amorphous Si54B34Zn12 oxide by ML-r2SCAN+rVV10 (remark: a learned potential made the glass) → mass density (ρ) 2.36 g/cm^3
Ti9FeGe2O3 [Cmcm], (130) surface by ML-r2SCAN meta-GGA → ΔE_H<sub>2</sub>O* (r2SCAN) -1.17 eV
Cu13Sn21Te6Se4 [R-3c] by ML-HSE06 hybrid DFT → predicted band gap 0.00 eV
potassium calcium iridium hydride KCaIrH<sub>6</sub> [F-43m] by an ML model of a calculation of effective masses (r2SCAN on HSE06's structure, without spin-orbit coupling) → average effective mass of holes 28.5 m_0
a-SiAsTe (atomic ratio Si:As:Te = 10:9:81) by ML-r2SCAN+D3 (remark: a learned potential made the glass) → formation energy per atom 0.09 eV atom⁻¹
amorphous SiO2/HfO2 with an oxide layer of 50% Nb and 50% Tl by ML-r2SCAN meta-GGA (remark: a learned potential made the glass; this method failed a lab check; the HfO2 is largely crystalline) → shift in threshold voltage -0.640 V
MgSn<sub>2</sub>PPt<sub>5</sub>Au [P-6m2] by ML-r2SCAN meta-GGA → shear modulus G 43.8 GPa
LuSc<sub>16</sub>CoW<sub>7</sub>O<sub>49</sub> [P4<sub>2</sub>] by ML-r2SCAN meta-GGA (remark: without LO-TO splitting) → highest phonon wavenumber at q = 0 (without LO–TO splitting) 878 1/cm
ordered Tl<sub>4</sub>IBr<sub>0.25</sub>Cl<sub>0.75</sub>O [P3m1], iodine vacancy defect by ML-r2SCAN with HSE06 band edges (remark: further charges may be stable) → ε(0/-) − E<sub>v</sub> 1.87 eV
NaAsS<sub>2</sub> [Cc] by ML-HSE06 hybrid DFT → predicted band gap 2.22 eV
TaMnCr3Ni4Mo4Ir3 [P-1], (001) surface by ML-r2SCAN meta-GGA → E<sub>vac</sub> − E<sub>F</sub> 4.63 eV
K6O2Se [P-31m], Se on K's site by ML-r2SCAN with HSE06 band edges (remark: further charges may be stable) → ε(+/0) − E<sub>v</sub> 0.90 eV